1. ThY3Ge4C24 (space group P6_3mc): ML-hybrid DFT (HSE06) high-frequency dielectric constant 5.31
2. Cs4CoO4 (space group I-42m): ML-r²SCAN+U effective mass of a hole (m*_h) 15.7 m₀
3. β-Ga2O3/β-Al0.25Ga1.75O3 heterojunction on a (010) β-Al0.25Ga1.75O3 substrate: an ML model of a dielectric-dependent hybrid + spin-orbit coupling (remark: this method failed a lab check) hole barrier from β-Ga2O3 into β-Al0.25Ga1.75O3 -0.03 eV
4. (011) Zn2CaO3 surface (space group Immm), from the bulk band edges: ML-hybrid DFT (HSE06) E_vac − E_VBM 4.61 eV
5. InBPt5 (space group I4/mmm), (100) surface: ML-DFT (r2SCAN) work function 5.00 eV
6. YAlB2O6 (space group Pna2_1): ML-DD-r²SCANH with spin-orbit coupling estimated band gap 9.23 eV
7. CaCsAs3 (space group C2/m): ML-r²SCAN+rVV10 effective mass of a hole (m*_h) 1.92 m₀
8. (101) SrMnO4B surface (space group I4/mmm), from the bulk band edges: ML-hybrid DFT (HSE06) E_vac − E_VBM 5.39 eV